Machine-learning estimates, not calculations

## Hf2Te(001) deposited on TlF3(010)
ML-predicted r²SCAN+rVV10 results
remark: this method failed a lab check: work of separation
ideal work of separation: 4.46 J m-2

## Nb(100) deposited on NiGe(101)
ML-predicted r²SCAN+rVV10 results
ideal work of separation: 4.23 J m-2

## ThSe2(100) deposited on Te(10-10)
ML-predicted r²SCAN+rVV10 results
ideal work of separation: 0.21 J m-2

## Ta3Al2C(110) deposited on TaGe2(10-10)
ML-predicted r²SCAN+rVV10 results
ideal work of separation: 3.71 J m-2

## LaZn(110) deposited on AlInAs2(100) [zincblende (110)]
ML-predicted r²SCAN+rVV10 results
remark: this method failed a lab check: work of separation
ideal work of separation: 1.75 J m-2

## Ca(001) coating on BaWO4(101)
ML-predicted r²SCAN+rVV10 results
remark: this method failed a lab check: a work of adhesion's change between two substrates
ideal work of separation: 0.8 J m-2

## Pt3Te4(0001) deposited on SiO2(001) (I-42d)
ML-predicted r²SCAN+rVV10 results
remark: this method failed a lab check: work of separation
ideal work of separation: 0.55 J m-2

## Ce(001) on TiSi2(111) (C54 structure)
ML-predicted r²SCAN+rVV10 results
remark: this method has passed no lab check, and failed one on pairs that react
ideal work of separation: 2.66 J m-2